Surrogate-model predictions

Compound  Functional  Remark  Result
orthorhombic P(010) grown on cubic GaN(100)  estimated r²SCAN+rVV10  -  work per unit area to separate the interface into two free surfaces 2 J/m2
Ga(010) coating on BeAl2O4(100) (olivine structure)  estimated r²SCAN+rVV10  this method failed a lab check: a work of adhesion's change between two substrates  reversible work per unit area to separate the interface into two free surfaces 1.4 J/m2
Pm-3m NiAl(110) on P42/ncm AuBr(001)  estimated r²SCAN+rVV10  this method failed a lab check: work of separation  work per unit area to separate the interface into two free surfaces 0.4 J/m2
spinel MgSc2S4(110) grown on antiperovskite K3AuO(110)  estimated r²SCAN+rVV10  -  work per unit area to separate the interface into two free surfaces 1.3 J/m2
C15 YPt2(100) grown on cubic TiN(100)  estimated r²SCAN+rVV10  -  work per unit area to separate the interface into two free surfaces 1.9 J/m2
P6/mmm HfB2(0001) on Immm Na2PtO2(011)  estimated r²SCAN+rVV10  this method failed a lab check: work of separation  work per unit area to separate the interface into two free surfaces 1.1 J/m2
α-MoB(001) grown on tetragonal Ti4O5(001)  estimated r²SCAN+rVV10  -  work per unit area to separate the interface into two free surfaces 2.8 J/m2
rhombohedral PdCoO2(0001) grown on tetragonal Tb2O2Te(103)  estimated r²SCAN+rVV10  this method failed a lab check: work of separation  work per unit area to separate the interface into two free surfaces 2.8 J/m2
V(110) on PtCoO2(11−20) (delafossite structure)  estimated r²SCAN+rVV10  this method has passed no lab check, and failed one on pairs that react  reversible work per unit area to separate the interface into two free surfaces 4.7 J/m2
hexagonal Hf3Al3C5(0001) grown on TiO2(110) [P42/mnm]  estimated r²SCAN+rVV10  this method failed a lab check: work of separation  work per unit area to separate the interface into two free surfaces 2.3 J/m2
Fm-3m ScB12(100) on Fd-3m Gd2Ti2O7(100)  estimated r²SCAN+rVV10  this method failed a lab check: work of separation  work per unit area to separate the interface into two free surfaces 1.8 J/m2
P-3m1 Ag2F(10-10) on P6/mmm ZrB2(11-20)  estimated r²SCAN+rVV10  -  work per unit area to separate the interface into two free surfaces 3.1 J/m2
Rh(111) coating on CaSnO3(001) (orthorhombic perovskite structure)  estimated r²SCAN+rVV10  this method failed a lab check: a work of adhesion's change between two substrates  reversible work per unit area to separate the interface into two free surfaces 2 J/m2
Pm-3m ZrIr3(110) on I4/mmm VNi3(001)  estimated r²SCAN+rVV10  -  work per unit area to separate the interface into two free surfaces 5.5 J/m2
C49 ZrSi2(001) grown on orthorhombic CaBr2(010)  estimated r²SCAN+rVV10  this method failed a lab check: work of separation  work per unit area to separate the interface into two free surfaces 0.4 J/m2
V(110) coating on Y2Si2O7(110) (thortveitite structure)  estimated r²SCAN+rVV10  this method failed a lab check: a work of adhesion's change between two substrates  reversible work per unit area to separate the interface into two free surfaces 1.6 J/m2